Task: estimate the ML-hybrid DFT (HSE06) result for Cs2PaF7 (C2/c).
Answer: refractive index 1.546

Q: What does ML-hybrid DFT (HSE06) give for RbZn2(BO3)Br2 (R32)?
A: The refractive index is 1.579.